cubic calcium sulfide (100)/tetragonal manganese(II) fluoride (100) by ML-r2SCAN+rVV10 (remark: this method failed a lab check) → work of separation 0.70 J/m²
tetragonal zinc gallium selenide (100)/cubic silicon(110), fit 3 by ML-r2SCAN+rVV10 (remark: this method failed a lab check) → work of separation 1.29 J/m²
NiAs-type rhodium monotelluride (10-11)/cubic gallium nitride (110) by ML-r2SCAN+rVV10 (remark: this method failed a lab check) → work of separation 1.30 J/m²
hexagonal rhenium(10-11)/cubic CoGa(110) by ML-r2SCAN+rVV10 (remark: this method failed a lab check) → work of separation 4.80 J/m²
monoclinic lithium orthotantalate (001)/tetragonal copper cadmium tin sulfide (001) by ML-r2SCAN+rVV10 (remark: this method failed a lab check) → work of separation 0.56 J/m²
Fm-3m TiN(100) on R-3m BaTiF6(01-12) by ML-r2SCAN+rVV10 (remark: this method failed a lab check) → work of separation 0.75 J/m²
cubic LaRu2(100)/orthorhombic YGe(001), fit 3 by ML-r2SCAN+rVV10 (remark: this method failed a lab check) → work of separation 2.88 J/m²
body-centered tetragonal indium(110)/cubic LaPb3(100) by ML-r2SCAN+rVV10 (remark: this method failed a lab check) → work of separation 1.33 J/m²
orthorhombic Pd3Te2(010)/tetragonal krypton difluoride (101) by ML-r2SCAN+rVV10 (remark: this method failed a lab check) → work of separation 1.43 J/m²
trigonal neodymium oxysulfide (0001)/antifluorite sodium oxide (111) by ML-r2SCAN+rVV10 (remark: this method failed a lab check) → work of separation 0.50 J/m²
rhombohedral alumina(01-12)/cubic barium zirconate (100) by ML-r2SCAN+rVV10 (remark: this method failed a lab check) → work of separation 2.26 J/m²
orthorhombic Ca3AsN(100)/wurtz-stannite Cu2CdSiSe4(010) by ML-r2SCAN+rVV10 (remark: this method failed a lab check) → work of separation 0.94 J/m²